Machine-learning estimates, not calculations

P63/mmc Ru2B3(10-12)/P-6m2 NbN(10-10) stack; surrogate r2SCAN+rVV10; W_sep: 3.01 J/m2
R-3c Zr3O(0001)/P4/nmm InBi(001) stack; surrogate r2SCAN+rVV10; W_sep: 2.14 J/m2
Fm-3m Ag(111)/R-3m Y2C(10-14) stack; surrogate r2SCAN+rVV10; W_sep: 1.83 J/m2
Immm Sr2PdO3(101) on R-3m La2GeI2(0001); surrogate r2SCAN+rVV10; W_sep: 0.45 J/m2
P213 CoSi(100)/I41/amd WB(112) stack; surrogate r2SCAN+rVV10; W_sep: 3.94 J/m2
R-3c Cr2O3(0001)/P-3m1 CaMg2Bi2(0001) stack; surrogate r2SCAN+rVV10; W_sep: 2.77 J/m2
Pm-3m SrTiO3(110)/Fm-3m CdF2(110) stack; surrogate r2SCAN+rVV10; W_sep: 1.43 J/m2
P63/mmc NiSb(10-10)/Pm-3m TiRe(100) stack; surrogate r2SCAN+rVV10; W_sep: 3.17 J/m2
P213 OsSi(100)/P63/mmc BaNiO3(11-20) stack; surrogate r2SCAN+rVV10; W_sep: 2.66 J/m2
Fd-3m YRh2(110)/P4/nmm ZrSiSe(001) stack; surrogate r2SCAN+rVV10; W_sep: 1.72 J/m2
P4/nmm HfSiS(001)/Fdd2 Au2O3(110) stack; surrogate r2SCAN+rVV10 (remark: this method failed a lab check: work of separation); W_sep: 1.88 J/m2
I4/mmm Mn3Ga(001)/Pa-3 PdAs2(100) stack; surrogate r2SCAN+rVV10; W_sep: 2.77 J/m2
I-4 ZnGa2Te4(100)/I41/amd BaCu2O2(001) stack; surrogate r2SCAN+rVV10; W_sep: 0.62 J/m2
Fm-3m SrF2(110)/Fm-3m NaCl(110) stack; surrogate r2SCAN+rVV10; W_sep: 0.67 J/m2
R-3m Bi(0001)/I4/mmm Y2BiO2(101) stack; surrogate r2SCAN+rVV10; W_sep: 0.58 J/m2
Cmcm VB(111) on I4/mmm La2O2Te(101); surrogate r2SCAN+rVV10 (remark: this method failed a lab check: work of separation); W_sep: 1.02 J/m2
Pm-3m Ca3BiN(110) on Immm K2PtS2(001); surrogate r2SCAN+rVV10; W_sep: 1.04 J/m2
R-3c InF3(01-12)/I41/amd ZrSiO4(100) stack; surrogate r2SCAN+rVV10; W_sep: 1.55 J/m2
Fm-3m HoS(100)/F-43m ZnS(100) stack; surrogate r2SCAN+rVV10 (remark: this method failed a lab check: work of separation); W_sep: 1.31 J/m2
I4/mmm Pt2Si(101) on Pmn21 Cu2ZnSiS4(010); surrogate r2SCAN+rVV10 (remark: this method failed a lab check: work of separation); W_sep: 1.06 J/m2
Cmcm YGe3(010)/Pm-3m Ca3PN(110) stack; surrogate r2SCAN+rVV10 (remark: this method failed a lab check: work of separation); W_sep: 1.3 J/m2
P63/mmc LaSeF(10-10) on P-1 Nb2Se9(010); surrogate r2SCAN+rVV10; W_sep: 0.47 J/m2
I41/amd YSi2(001) on I41/a SrMoO4(001); surrogate r2SCAN+rVV10 (remark: this method failed a lab check: work of separation); W_sep: 0.53 J/m2
P6/mmm ThNi2(0001)/P6/mmm LaCu2(10-11) stack; surrogate r2SCAN+rVV10; W_sep: 3.24 J/m2